Learned estimates of DFT results for possibly hypothetical materials

With ML-hybrid DFT (HSE06), we obtain for CoTa4Te4 [Pbam, #55] a predicted band gap of 0.00 eV.

With ML-hybrid DFT (HSE06), we obtain for F2NiO3W [Pmn2_1, #31] a predicted band gap of 4.44 eV.

With ML-hybrid DFT (HSE06), we obtain for Cd5STe4 [R3m, #160] a predicted band gap of 1.10 eV.

With ML-DD-r²SCANH with spin-orbit coupling, we obtain for Al6CaN8Na2Sr [P4_2/m, #84] a predicted band gap of 4.85 eV.